Neural-network predictions for possibly hypothetical materials (not simulated directly)

* Pd<sub>3</sub>Ni<sub>3</sub>S<sub>8</sub> (space group #166): ML-r²SCAN mean interband ε2 from 800 to 2500 nm 33.8
* La2Au4Al3Rh (space group P-4m2): ML-r²SCAN mean interband ε2 from 800 to 2500 nm 38.7
* CuPoTe<sub>4</sub>Au<sub>3</sub> (space group #18): ML-r2SCAN+rVV10 mean interband ε2 from 800 to 2500 nm 20.8
* InLa<sub>6</sub>SiB (space group #2): ML-r²SCAN mean interband ε2 from 800 to 2500 nm 40.1
* Ga<sub>8</sub>ZrC<sub>7</sub> (space group #166): ML-r²SCAN mean interband ε2 from 800 to 2500 nm 3.5
* SrY3InAg2PdAu (space group I-4m2): ML-r²SCAN mean interband ε2 from 800 to 2500 nm 33.3
* Ga<sub>4</sub>MnTi<sub>5</sub> (space group #123): ML-r²SCAN mean interband ε2 from 800 to 2500 nm 31.9
* SrMg3Ga2 (space group C2/m): ML-r²SCAN mean interband ε2 from 800 to 2500 nm 33.1
* LiMnCu<sub>2</sub> (space group #225): ML-r²SCAN mean interband ε2 from 800 to 2500 nm 18.2
* Y3PdRu3Ge2 (space group P-62m): ML-r²SCAN mean interband ε2 from 800 to 2500 nm 31.4
* Ba8In2Bi (space group C2/m): ML-r²SCAN mean interband ε2 from 800 to 2500 nm 21.3
* Ag<sub>4</sub>Zn<sub>3</sub>Sc<sub>2</sub> (space group #64): ML-r²SCAN mean interband ε2 from 800 to 2500 nm 48.5
* SnRuSc (space group #129): ML-r²SCAN mean interband ε2 from 800 to 2500 nm 17.3
* Pt2Si3 (space group P21/m): ML-r2SCAN+rVV10 mean interband ε2 from 800 to 2500 nm 24.8
* W<sub>2</sub>Mn (space group #63): ML-r²SCAN mean interband ε2 from 800 to 2500 nm 50.6
* MoYSi (space group #62): ML-r²SCAN mean interband ε2 from 800 to 2500 nm 26.0